## Ba2In2O5 (space group Pbam), (010)-oriented surface
ML-RPBE results
RPBE-calculated oxygen adsorption energy ΔE_O*: 2.25 eV

## Ba3Sr6Ag3Ge4Sb11 (space group P-1)
ML-r²SCAN results
elastic shear modulus: 22.2 GPa

## Fe82Sr10C8 amorphous alloy
ML-r²SCAN results
remark: a learned potential made the glass
energy of formation: 0.19 eV/atom

## C (space group P63/mmc), dilute La solute
ML-r2SCAN+rVV10 results
enthalpy of dissolution of the solute from its elemental form: 6.91 eV

## InxGa1−xAs (x = 0.9375)/InAs1−xPx (x = 0.1875) heterostructure, coherently strained to (001)-oriented In0.875Al0.125As
ML-HSE06 + spin-orbit coupling results
remark: this method failed a lab check
conduction band offset E_c(InAs0.8125P0.1875) − E_c(In0.9375Ga0.0625As): 0.09 eV

## amorphous SiO2/HfO2 stack with an oxide layer whose cations are 75% lanthanum and 25% gadolinium
ML-r²SCAN results
remark: a learned potential made the glass; this method failed a lab check; the HfO2 is largely crystalline
change in threshold voltage: -0.608 V

## amorphous Li74Hf21Ta5 oxide
ML-r2SCAN with HSE06's shift results
remark: a learned potential made the glass; this method failed a lab check
estimated E_Tauc: 5.29 eV

## Ba2CuO3 (space group Immm), Ba vacancy hopping, ion charge: 2, path: the easiest
ML-r2SCAN on a learned potential's paths results
migration barrier: 1.47 eV